Estimated by a model fitted to DFT

anatase TiO2 (I41/amd), S on O's site next to interstitial Na; ML-estimated HSE06; binding energy (positive if they attract) (S_O(0) + Na_i(+1) → S_O–Na_i(+1)): -0.03 eV
rutile germanium dioxide (No. 136), Be-on-Ge substitution paired with an Al-on-Ge substitution (Be_{Ge}–Al_{Ge}); ML-estimated HSE06; binding energy (positive if they attract) (between neutral defects): 0.86 eV
IGZO (No. 10), Na-on-Ga substitution paired with an Al-on-Zn substitution (Na_{Ga}–Al_{Zn}), an ordered alloy; ML-estimated HSE06; binding energy (positive if they attract) (between neutral defects): 2.81 eV
monoclinic hafnium oxide (No. 14), Ba-on-Hf substitution paired with an Ag-on-Hf substitution (Ba_{Hf}–Ag_{Hf}); estimated HSE06; binding energy (positive if they attract) (between neutral defects): 1.52 eV